Surrogate-model predictions for known or invented materials

amorphous Ni40Zr60 by ML-DFT-r2SCAN (remark: a learned potential made the glass; the modulus is about 15% above a fully relaxed glass's) → Young's modulus 79 GPa
1L GeS/Ru(0001) by ML-r²SCAN+rVV10 → unrelaxed work of separation 2.50 J/m²
1L MoSe2/Y(10-10) by ML-r²SCAN+rVV10 → unrelaxed work of separation 2.23 J/m²
Sn3CuCa9Sr6N4 (P3m1, trigonal) by ML-r²SCAN+rVV10 → plasma frequency 1.49 eV
MnCO2 (P-1, triclinic) by ML-DFT-r2SCAN → electron effective mass 3.5 m_e
AlN (aluminum nitride) (P6_3mc, hexagonal), migration of the aluminum vacancy, ion charge: 3, path: the easiest by ML-r²SCAN on a learned potential's paths → migration barrier 2.22 eV
Sn3Sr2O8 (P-1, triclinic) by ML-GW (G₀W₀@r²SCAN) → predicted band gap 4.63 eV
Tl3Ca6Cs6Sb5P2 (P2_13, cubic) by ML-DFT-r2SCAN → electronic permittivity by r2SCAN 8.5
Ni host with Mn solute at T = 550 K by ML-DFT-r2SCAN → free energy of segregation to grain boundaries -0.21 eV
amorphous Sb37Ta35Sc19Ti9 oxynitride with 37% N by ML-DFT-r2SCAN (remark: a learned potential made the glass) → formation energy -1.92 eV/atom
MgK2P2S6 (P-1, triclinic) by ML-r²SCAN and r²SCAN+rVV10 → electronic permittivity 3.99
AlGaAs2(110) with a LaOs2 overlayer by ML-r²SCAN with HSE06 band edges (remark: this method failed a lab check) → electron barrier 0.76 eV
La3IrGa3 (C2/m) by ML-DFT-r2SCAN → formation energy -0.74 eV/atom
interface between Li(110) and LiF(001) by ML-r²SCAN+rVV10 with HSE06 band edges → electron barrier 3.80 eV
ordered ZnZr0.25Ti0.75N2 (Cm, monoclinic) by ML-DFT-r2SCAN → hole mass 0.93 m_e
a-Ge21Te59Se20 by ML-r²SCAN+rVV10 (remark: a learned potential made the glass) → density 5.14 g/cm³
MgPd (P6_3/mmc, hexagonal) by ML-r²SCAN, quasi-harmonic to first order → mean linear thermal expansion at 300 K by r2SCAN 15.3 10⁻⁶/K
Rb2BeSiS4 (C2/c) by ML-r²SCAN and r²SCAN+rVV10 → static dielectric constant 7.2
Ta (tantalum) (P6_3/mmc, hexagonal), dilute limit of Ru doping by ML-DFT-r2SCAN → heat of solution from its element -0.80 eV
Ca3Ir4Pb4 (I-43m), Pb and Ir on each other's sites, charge: 0 by ML-DFT-r2SCAN → energy to exchange two nearby atoms 1.65 eV
In0.5625Al0.4375As/In0.5Al0.5As0.6875Sb0.3125 on GaAs(001) by ML-HSE06 with spin–orbit coupling (remark: this method failed a lab check) → hole barrier from the first layer into the second -0.48 eV
AlTi8 (I4/mmm, tetragonal) by ML-DFT-PBEsol → resistivity at 300 K 112 μΩ cm
SbO(BF4) (P21) by ML-r²SCAN+rVV10 (remark: without LO-TO splitting) → highest zone-center phonon 1283 cm-1
Lu4ZrB4 (I4/m), (110) surface by ML-r²SCAN+rVV10 → work function 2.96 eV